Estimates, from a fitted model

# ML-estimated hardness [GPa]; ML-estimated thermal expansion coefficient α [10⁻⁶/K]
SrHoO3, 6.2 10.4
Tm3Ni11W2, 5.7 10.6
CuNiS2, 2.03 10.1
Zr2SeAl, 4.74 10.0
TmSn2Pd, 2.59 14.2
Gd2YNbO7, 8.2 9.1
LuTa2Si2, 10.9 8.0
GdDy2VO7, 8.3 7.3